amorphous Ta51P33Al16 oxide / ML-r²SCAN+rVV10 (remark: a learned potential made the glass) / density 5.13 g/cm³
interface between palladium monosilicide and β-Ga<sub>2</sub>O<sub>3</sub>(001) / ML-r²SCAN with HSE06 band edges (remark: this method failed a lab check) / electron barrier 0.47 eV